These calculated values have been blurred a little, so none is exact.

Note that the approximate HSE06 metastable charge-state transition level (+2/+1) under the CBM for C on O's site next to Zr on Hf's site in HfO2 (Pca21) is 3.21 eV.
The complex binding energy for (Sn_{Hf}-N_{i})^••• formed from Sn_{Hf}^× + N_{i}^••• (positive = bound) obtained with approximate PBE0 for a nearest-neighbor Sn_{Hf}–N_{i} pair in monoclinic HfO2 (P2_1/c) (remark: N_i can rearrange into a lower defect) is about 0.14 eV.
The value we adopt for the approximate r²SCAN upper limit of the migration energy for three-dimensional diffusion of Ar hopping between interstitial positions in polar orthorhombic HfO2 (Pca2_1, neutral charge state) is about 3.08 eV.
For a system consisting of Cr migration by the vacancy mechanism in Cu (Fm-3m, fcc, on Cu's site, paired with a vacancy of Cu), the approximate r²SCAN energy of vacancy formation is about 1.2 eV.
For the ideal work of separation with unrelaxed surfaces for amorphous HfO2 covered by crystalline IrNi, with 2 O/nm² at the interface (remark: a learned potential made the glass), the approximate r²SCAN value is about 2.08 J/m².
Here the ΔE_seg (In0.5Ga0.5As bulk → interface) for interstitial Cl at the In0.5Al0.5As/In0.5Ga0.5As(001) interface (impurity sheet density 1.44×10¹⁴ cm⁻²) is given by approximate r²SCAN as about -0.14 eV.
Estimated metastable charge-state transition level (+4/+3) under the CBM for a nearest-neighbor C_{O}–Ge_{Ga} pair in β-Ga2O3 (C2/m) (approximate HSE06): 2.73 eV.
Checked the approximate HSE06 E_mig for 3D diffusion for Fe hopping between interstitial positions in zinc-blende GaAs (F-43m, 1+ charge state, unpaired electrons: 3) (remark: The search reached its limit of time before it had tried every likely hop, so a lower path is likelier than usual) and got 0.43 eV.
Within the approximate r²SCAN approximation, the E_mig for 3D diffusion for W hopping between interstitial positions in diamond-cubic Ge (Fd-3m, neutral charge state) (remark: At the highest saddle the closed shell isn't the lowest electronic state; If the spin changes on the way, to 2 unpaired electrons, the barrier in r2SCAN in the smaller cell could be as low as 0.76 eV; If the spin changes on the way, to 4 unpaired electrons, the barrier in r2SCAN in the smaller cell could be as low as 0.84 eV) takes the value 1.22 eV.
With approximate r2SCAN+rVV10 with HSE06 band edges, the ΔEc (HfSe2 relative to SnS) for the HfSe2/SnS vdW heterojunction is -1.62 eV.
Our approximate r²SCAN estimate of the metastable charge-state transition level (+1/0) referenced to the VBM for a nearest-neighbor Cl_{O}–Sc_{Zr} pair in monoclinic ZrO2 is about 0.1 eV.
Our approximate r²SCAN estimate of the complex binding energy for (Ca_{Al}-Zr_{Al})′ formed from Ca_{Al}′ + Zr_{Al}^× (positive = bound) for a nearest-neighbor Ca_{Al}–Zr_{Al} pair in 2H-AlN is about -0.09 eV.
The ΔEc (PbZr0.25Ge0.75O3 relative to LaAl0.75Sc0.25O3) obtained with approximate dielectric-dependent hybrid+SOC for LaAl0.75Sc0.25O3/PbZr0.25Ge0.75O3 on LaAl0.75Sc0.25O3(001) (remark: this method failed a lab check: barrier for electrons) is -2.06 eV.
The ΔEv (Ga2AsSb relative to Al2O3) that approximate r2SCAN with hybrid band edges assigns to an amorphous Al2O3/Ga2AsSb gate stack (remark: a learned potential made the glass; this method failed its lab check) is 4.82 eV.
Approximate PBE0 predicts the charge-state transition level (-1/-3) referenced to the VBM for a nearest-neighbor Ca_{Zr}–Y_{Zr} pair in monoclinic ZrO2 (P2_1/c) (remark: the host may rearrange around Ca_Zr–Y_Zr(-1)) to be 2.2 eV.
As for a substitutional Ge impurity (Al or Ga site) at the Al0.25Ga0.75N/GaN(0001) interface (impurity sheet density 2.85×10¹⁴ cm⁻²), the energy change on moving the impurity from the interior of GaN to the interior of Al0.25Ga0.75N with approximate HSE06 comes out at 0.14 eV.
